formula	symmetry	method	highest electromechanical coupling constant K² (thickness mode) [%]
Cd3MgS4	P-43m	ML-DFT (r2SCAN)	1.84
InGa2As3	Cc	ML-r2SCAN+rVV10 and r2SCAN	0.14
CuNiP4O12	C2	ML-r2SCAN+U and HSE06	1.28
Mg2TiHfAs4	I-4	ML-DFT (r2SCAN)	0.07
Mn(SO2)2(PF6)2	Fdd2	ML-r2SCAN+U and HSE06	4.39
CdCl2	P63mc	ML-r2SCAN+rVV10 and r2SCAN	0.21
SrCaZn6O8	Cm	ML-DFT (r2SCAN)	11.02
Ga2Cu2O5	Pna21	ML-r2SCAN and HSE06	0.13
PbSiO4	I41md	ML-DFT (r2SCAN)	0.33
Ca2BiGaS5	Cmc21	ML-r2SCAN+rVV10 and r2SCAN	1.76
VMnMgTe3	P31m	ML-r2SCAN+rVV10 and PBEsol+U	1.12
Cd4MgTe5	I-4	ML-r2SCAN+rVV10 and r2SCAN	0.28
CuCo3O8	Cm	ML-PBEsol+U	1.00
La5V2O12	C2	ML-r2SCAN+U and HSE06	3.73
Cd5TeSe4	R3m	ML-r2SCAN+rVV10 and r2SCAN	0.59
Ga2SiSnHg2Te5	I-4	ML-r2SCAN+rVV10 and r2SCAN	0.45
Ba2Ti5N8	Pmn21	ML-DFT (r2SCAN)	2.60
Li2SbAlTe4	I-42m	ML-r2SCAN+rVV10 and r2SCAN	0.78
Ag3TaTe4	P-43m	ML-r2SCAN+rVV10 and r2SCAN	0.53
Zn5Ga2Te8	I-4m2	ML-r2SCAN+rVV10 and r2SCAN	0.00
YAgSe2	P-421m	ML-r2SCAN+rVV10 and r2SCAN	0.23
C6H4F2	Pm	ML-r2SCAN+rVV10 and r2SCAN	1.78
KTlHPO3	C2	ML-r2SCAN+rVV10 and r2SCAN	0.57
CoBiTeO6	P42nm	ML-r2SCAN+U	1.01
Li4Zn(NH2)6	C2221	ML-DFT (r2SCAN)	0.00
CaB3Se5(SeH)	Pna21	ML-DFT (r2SCAN)	1.01
AlTaO4	Pnc2	ML-DFT (r2SCAN)	3.09
LiAgHPO3	C2	ML-r2SCAN+rVV10 and r2SCAN	0.42
Ga4SnSb2Te	I-42m	ML-r2SCAN+rVV10 and r2SCAN	0.70
MgBAlSe4	I-4	ML-r2SCAN+rVV10 and r2SCAN	0.52
Y5AgS8	I-4	ML-DFT (r2SCAN)	1.62
Tl2Bi2(SeO3)3F2	Cm	ML-DFT (r2SCAN)	18.28